The following values are all machine-learning estimates of the named functional's results, rather than calculations or measurements. Some random noise has been added.

Note that the ML-estimated r2SCAN interfacial work of separation for Pt(111)/WO3(010) with B impurities at 1.3e15 cm⁻² between film and substrate (remark: not checked against measurements) is 1.1 J m⁻².
Property: work of separation (relaxed, with the impurity staying on whichever surface gives the lower energy); system: a layer of Au(111) on a substrate of KCl(001) with 1.1e15 O atoms per square centimetre sandwiched between them (remark: this method failed a lab check: a work of adhesion's change between two substrates); ML-estimated r²SCAN+rVV10 value: 0.1 J m⁻².
What does ML-estimated r²SCAN+rVV10 give for the relaxed adhesion energy (work per area to split the interface, minimized over which surface keeps the impurity) of the interface between In(101) and B-terminated TaB2(0001) containing 2.7 C atoms per square nanometre (remark: this method has passed no lab check, and failed one on pairs that react)? 1.93 J m⁻².
Evaluating the relaxed work of separation for the interface between Ag(111) and MgAl2O4(001) containing a sheet density of 1.4e15 O atoms per cm² (remark: this method failed a lab check: a work of adhesion's change between two substrates) with ML-estimated r²SCAN+rVV10 gives about 0.5 J m⁻².
